amorphous Zr41Se26Te33
functional: ML-r2SCAN+rVV10
remark: a learned potential made the glass
ρ: 5.8 g/cm3